compound, space group, theory, Poisson's ratio (μ)
ordered Zr0.25Ti1.75ZnIn2, "P-42m, no. 111", ML-DFT (r2SCAN), 0.25
C8H18N2Al, "P-1, no. 2", ML-r2SCAN+rVV10, 0.27
BaCo2(PO4)2·H2O, "C2, no. 5", ML-r2SCAN+U, 0.31
cubic perovskite silver niobate, -, ML-DFT (r2SCAN), 0.30
Sr2Pd4AsSb3, P-4m2, ML-DFT (r2SCAN), 0.38
Ac7RhBr12, "R-3, no. 148", ML-r2SCAN+rVV10, 0.29
HfMn7Co16Si8, "Fm-3m, no. 225", ML-DFT (r2SCAN), 0.27
AgBiRuO4, P-1, ML-DFT (r2SCAN), 0.30
SrRhTaPd2, P-1, ML-DFT (r2SCAN), 0.35
BaPrNi5O9, I41/amd, ML-r2SCAN+U, 0.32
C6F4CdN4Zn2, "C2/c, no. 15", ML-r2SCAN+rVV10, 0.37
V2Te3, "C2/m, no. 12", ML-r2SCAN+rVV10, 0.24